Approximate values: calculated results with some random noise added.

The E_bind (positive means attraction) for Be_Al^{0} + Ge_Al^{+1} -> (Be_Al-Ge_Al)^{+1} for a germanium–beryllium defect pair (Ge_Al–Be_Al) in wurtzite AlN (P63mc, No. 186), according to approximate PBE0, is about 0.76 eV.
The approximate DFT-r2SCAN value of the activation energy for diffusion (Ea) for diffusion of the Ni_Ru-Va_Ru complex in hcp Ru is 4.73 eV.
We consider Na on Sr's site next to interstitial H in tetragonal SrTiO3 (I4/mcm) (remark: sensitive to the host's soft mode; the perfect host can distort, which the reference lacks), for which the approximate DFT-HSE06 E_bind (positive means attraction) for neutral defects is 3.4 eV.
For the E(0/+3) - E_VBM of a magnesium–arsenic defect pair (Mg_Ga–As_N) in wurtzite GaN (P63mc, No. 186) (remark: As_N–Mg_Ga(+3) has rearranged away from the named sites; As_N–Mg_Ga can rearrange into a lower defect), approximate DFT-r2SCAN yields about 0.33 eV.
Method: approximate DFT-HSE06; property: migration barrier for 3D percolation; structure: Ru_i migration in tetragonal SrTiO3 (q=+1, unpaired electrons: 1) (remark: The search reached its limit of time before it had tried every likely hop, so a lower path is likelier than usual; The lowest form's or the saddle's largest moves, in the smaller cell and then in HSE06, add up to over 0.8 Å, so HSE06's value is less sure); value: 2.11 eV.
Going by approximate r²SCAN+rVV10, the work of separation without relaxation for the PtTe2–monolayer PtSe2 interface should be 0.2 J/m^2.
